Q: What does ML-DFT (r2SCAN) give for the Cs₂LiGdH₆(110) surface (Fm-3m, no. 225)?
A: The ionization potential (IP) is 4.8 eV.

Task: estimate the ML-DFT (r2SCAN) result for the BeAl₂SnN₄(010) surface (Pmc2₁, no. 26).
Answer: ionization potential (IP) 5.6 eV

Task: estimate the ML-DFT (r2SCAN) result for a (11-1) slab of sodium orthothioborate (Na₃BS₃) (C2/c, no. 15).
Answer: ionization potential (IP) 4.7 eV

Task: estimate the ML-r²SCAN+U result for a (110) slab of chromium nitride (CrN) (Fm-3m, no. 225).
Answer: ionization potential (IP) 4.4 eV

Task: estimate the ML-DFT (r2SCAN) result for the (100) surface of SiGe (C2/m).
Answer: ionization potential (IP) 4.9 eV

Q: What does ML-DFT (r2SCAN) give for the ZrSnS₄(-111) surface (P1, no. 1)?
A: The ionization potential (IP) is 6.4 eV.

Q: What does ML-DFT (r2SCAN) give for the LiAlPbSe₄(010) surface (Pc, no. 7)?
A: The ionization potential (IP) is 6.0 eV.

Task: estimate the ML-r²SCAN+rVV10 result for the BiAsS₃(110) surface (Pmc2₁, no. 26).
Answer: ionization potential (IP) 5.8 eV

Q: What does ML-r²SCAN+rVV10 give for the Rb₃AuS₂(11-20) surface (R-3c, no. 167)?
A: The ionization potential (IP) is 2.8 eV.

Task: estimate the ML-DFT (r2SCAN) result for the LiZn₂BO₄(102) surface (I-42m, no. 121).
Answer: ionization potential (IP) 6.0 eV

Q: What does ML-DFT (r2SCAN) give for the CdSi₂S(11-20) surface (R3m, no. 160)?
A: The ionization potential (IP) is 5.3 eV.

Q: What does ML-DFT (r2SCAN) give for a (11-20) slab of gallium nitride (GaN) (P3m1, no. 156)?
A: The ionization potential (IP) is 5.9 eV.